Surrogate-model predictions

## SrPd5(10-10) on HfTe2(0001)
surrogate r2SCAN+rVV10 results
W_sep: 1.3 J/m²

## trigonal La2O3(0001) on Er2O2Se(0001)
surrogate r2SCAN+rVV10 results
W_sep: 2.1 J/m²

## ThIr5(10-10) on SrGeTeO6(11-20)
surrogate r2SCAN+rVV10 results
remark: this method failed a lab check: work of separation
W_sep: 3.6 J/m²

## P6222 TaGe2(10-11) on I4/mmm HfH2(112)
surrogate r2SCAN+rVV10 results
W_sep: 2.6 J/m²

## ThTe(110) on Bi2Al4O9(010)
surrogate r2SCAN+rVV10 results
remark: this method failed a lab check: work of separation
W_sep: 1.4 J/m²

## Cu3NbS4(100) on TmOI(001)
surrogate r2SCAN+rVV10 results
W_sep: 0.5 J/m²

## Fd-3m LiZn(100) on Fm-3m PbSe(110)
surrogate r2SCAN+rVV10 results
remark: this method failed a lab check: work of separation
W_sep: 0.9 J/m²

## TmAu(110) on CoAl(110)
surrogate r2SCAN+rVV10 results
W_sep: 3 J/m²

## C2/m Ti8Se3(001) on P21/m ZrTe3(001)
surrogate r2SCAN+rVV10 results
W_sep: 1.8 J/m²

## Fm-3m Li2S(110) on P42/mnm SnO2(110)
surrogate r2SCAN+rVV10 results
W_sep: 0.9 J/m²

## K(110)/Ti-terminated Ti3AlC2(0001) interface
surrogate r2SCAN+rVV10 results
remark: this method has passed no lab check, and failed one on pairs that react
W_sep: 0.9 J/m²

## Sr2Ru3O10(10-1) on GeSe(001)
surrogate r2SCAN+rVV10 results
remark: this method failed a lab check: work of separation
W_sep: 1 J/m²

## TaN(10-10) (P-62m) on VFeSb(110)
surrogate r2SCAN+rVV10 results
remark: this method failed a lab check: work of separation
W_sep: 3.3 J/m²

## RuB2(100) on LaZn(111)
surrogate r2SCAN+rVV10 results
W_sep: 3.1 J/m²

## CsN3(101) on Li2AgSb(100)
surrogate r2SCAN+rVV10 results
W_sep: 0.6 J/m²

## R-3m KErS2(10-14) on R-3c InF3(0001)
surrogate r2SCAN+rVV10 results
W_sep: 0.8 J/m²